Surrogate-model predictions

Formula & Symmetry & Case & Method & Migration barrier [eV] \\
\hline
BN & F-43m & Be migration by the vacancy mechanism, zinc-blende, on B's site, paired with a vacancy of B, charge -4 & ML-DFT-HSE06 & 2.96 \\
4H-silicon carbide & P6$_{3}$mc & diffusion of Si-site Mg via Si vacancies, q = +2 & ML-predicted DFT-r2SCAN & 4.75 \\
zircon-type ZrSiO$_{4}$ & I4$_{1}$/amd & As interstitial migration, q = +1 & ML-DFT-r2SCAN & 0.64 \\
garnet YAG & Ia$\bar{3}$d & I interstitial migration, q = +1 & ML-predicted DFT-r2SCAN & 1.12 \\
bixbyite indium oxide & Ia$\bar{3}$ & diffusion of In-site As via In vacancies, q = -1 & surrogate DFT-r2SCAN & 2.85 \\
Al2O3 & R-3c & Mn migration by the interstitial mechanism, corundum, charge +2 & ML-estimated DFT-HSE06 & 3.49 \\
BAs & F-43m & Cr migration by the interstitial mechanism, zinc-blende, charge +1 & ML-estimated DFT-HSE06 & 1.97 \\
Ga2O3 & C2/m & N migration by the interstitial mechanism, β-phase, charge -3 & surrogate DFT-r2SCAN & 1.52 \\
fluorite-type calcium fluoride & Fm$\bar{3}$m & Al interstitial migration, q = -1 & surrogate DFT-r2SCAN & 0.9 \\
ZnSe & F-43m & W migration by the interstitial mechanism, zinc-blende, charge +2 & ML-predicted DFT-HSE06 & 1.25 \\
GeO2 & P42/mnm & B migration by the interstitial mechanism, rutile, charge +1 & estimated DFT-r2SCAN & 1.32 \\
α-quartz silica & P3$_{2}$21 & P interstitial migration, q = +5 & surrogate DFT-r2SCAN & 1.93 \\
ordered zinc blende InGaAs$_{2}$ & P$\bar{4}$m2 & Hf interstitial migration, q = +4 & surrogate DFT-r2SCAN & 1.72 \\
zinc blende aluminum arsenide & F$\bar{4}$3m & diffusion of As-site C via As vacancies, q = +2 & ML-estimated DFT-r2SCAN & 2.67 \\
Si3N4 & P63/m & C migration by the interstitial mechanism, β-phase, charge -2 & ML-predicted DFT-r2SCAN & 1.06 \\
ordered zinc blende SiGe & F$\bar{4}$3m & C interstitial migration, q = -1 & ML-estimated DFT-HSE06 & 0.79 \\